Surrogate-model predictions

crystal & functional & remark & work of separation [J/m²] \\
\hline
Y(0001)/M′-fergusonite-structured YTaO4(010) stack & estimated r²SCAN+rVV10 & this method failed a lab check: a work of adhesion's change between two substrates & 1.55 \\
cubic V3Sb(110)/cubic ZrN(100) & estimated r²SCAN+rVV10 & - & 3.95 \\
P4/mmm CoPt(001) on I41/amd TiO2(112) & estimated r²SCAN+rVV10 & this method failed a lab check: work of separation & 1.8 \\
B2 YbIn(110)/hexagonal WC(10-11) & estimated r²SCAN+rVV10 & - & 2.81 \\
P21/c ZrO2(111) on P63mc KSnAs(10-10) & estimated r²SCAN+rVV10 & - & 0.65 \\
MgCu2-type ScNi2(110)/α-CaF2(110) & estimated r²SCAN+rVV10 & this method failed a lab check: work of separation & 1.51 \\
P4/nmm NdSF(001) on P213 ZrOS(100) & estimated r²SCAN+rVV10 & - & 1.49 \\
C11b TaNi2(112)/D8m W5Si3(100) & estimated r²SCAN+rVV10 & - & 4.39 \\
B1 TbTe(100)/cubic RbBr(100) & estimated r²SCAN+rVV10 & this method failed a lab check: work of separation & 0.27 \\
B2 YbIn(111)/oP10-CrB4(001) & estimated r²SCAN+rVV10 & - & 2.75 \\
cubic LaPb3(100)/rhombohedral CaMgC2O6(10-14) & estimated r²SCAN+rVV10 & this method failed a lab check: work of separation & 0.7 \\
Pm-3m NiAl(110) on Cmcm NiB(111) & estimated r²SCAN+rVV10 & - & 3.44 \\
TiN(001)/Sc-terminated aluminium diboride-structured ScB2(0001) stack & estimated r²SCAN+rVV10 & this method has passed no lab check, and failed one on pairs that react & 2.04 \\
P63/mmc Cd(10-11) on F-43m ZnTe(110) & estimated r²SCAN+rVV10 & this method failed a lab check: work of separation & 0.7 \\
rhombohedral Bi(0001)/α-Ga(100) & estimated r²SCAN+rVV10 & - & 0.64 \\
rhombohedral BiI3(01-12)/tetragonal RbAgO(110) & estimated r²SCAN+rVV10 & - & 0.34 \\
D019 Ti3Al(0001)/foordite SnNb2O6(100) & estimated r²SCAN+rVV10 & this method failed a lab check: work of separation & 1.72 \\
trigonal Co2AlSi2(0001)/4H-CdBr2(0001) & estimated r²SCAN+rVV10 & this method failed a lab check: work of separation & 0.26 \\
Ce(111)/orthorhombic perovskite-structured SrHfO3(001) stack & estimated r²SCAN+rVV10 & this method failed a lab check: a work of adhesion's change between two substrates & 1.75 \\
tetragonal TiH2(101)/tetragonal TlInTe2(110) & estimated r²SCAN+rVV10 & this method failed a lab check: work of separation & 0.96 \\
cubic YZn(111)/CaF2-type NiSi2(111) & estimated r²SCAN+rVV10 & - & 2.71 \\
tetragonal Zr2Ni(101)/cubic Fe(110) & estimated r²SCAN+rVV10 & - & 3.88 \\
tetragonal YB4(100)/hexagonal YSF(0001) & estimated r²SCAN+rVV10 & this method failed a lab check: work of separation & 1.47 \\
TiSi2(010) [Cmcm]/mullite-type Bi2Al4O9(001) & estimated r²SCAN+rVV10 & this method failed a lab check: work of separation & 1.35 \\
Cu3Au-type HfIr3(100)/rhombohedral NaInS2(10-14) & estimated r²SCAN+rVV10 & this method failed a lab check: work of separation & 2.05 \\
cubic LaPt2(110)/orthorhombic CaZrO3(100) & estimated r²SCAN+rVV10 & this method failed a lab check: work of separation & 1.77 \\
body-centered cubic Na(110)/orthorhombic HfSi(001) & estimated r²SCAN+rVV10 & - & 1.03 \\
face-centered cubic Pt(100)/cubic Ir(111) & estimated r²SCAN+rVV10 & - & 4.69 \\
rhombohedral RbSmO2(10-11)/orthorhombic P(010) & estimated r²SCAN+rVV10 & - & 0.33 \\
cubic Laves phase YRh2(111)/C49 HfGe2(010) & estimated r²SCAN+rVV10 & - & 3.37 \\
FeB-type ZrGe(010)/rhombohedral NiS(11-20) & estimated r²SCAN+rVV10 & - & 2.41 \\
hexagonal close-packed Os(10-10)/cubic Laves phase YRh2(100) & estimated r²SCAN+rVV10 & - & 4.17 \\